Rough figures, taken from calculations and perturbed at random.

Based on approximate HSE06 hybrid DFT, the transition level above valence band (+5/+3) for the C–N complex (C<sub>O</sub>–N<sub>O</sub>) in monoclinic ZrO<sub>2</sub> (remark: a level of C_O–N_O may be missing) is estimated at 2.3 eV.
The transition level above valence band (0/-1) that approximate PBE0 assigns to Li on Ga's site next to Zr on Ga's site in β-Ga2O3 (C2/m) is about 1.5 eV.
We consider the Hf–Zr complex (Hf<sub>Al</sub>–Zr<sub>Al</sub>) in AlN, for which the approximate r2SCAN meta-GGA transition level above valence band (+1/0) is 3.9 eV.
We consider the Ga–S complex (Ga<sub>Ge</sub>–S<sub>Ge</sub>) in Ge, for which the approximate HSE06 hybrid DFT transition level above valence band (+1/0) is about 0.57 eV.
